Estimates for ideal, clean interfaces

According to ML-r2SCAN+rVV10, a SrPd5(11-21)/LiPb(11-20) junction has a work of separation W_sep of 2.1 J m⁻².
At the ML-r2SCAN+rVV10 level, a CrB(111)/NiSi2(110) junction shows a work of separation W_sep of 3.1 J m⁻².
According to ML-r2SCAN+rVV10, Pm-3m LaB6(111) on Pnma BaI2(001) (remark: this method failed a lab check: work of separation) has a work of separation W_sep of 0.5 J m⁻².
According to ML-r2SCAN+rVV10, a LaSeF(10-10)/PtGeSe(100) junction has a work of separation W_sep of 0.6 J m⁻².